* tetragonal Ni$_5$In$_4$Al (No. 123): ML-r²SCAN, from the Fermi surface ⟨ω$_p$⟩ 6.30 eV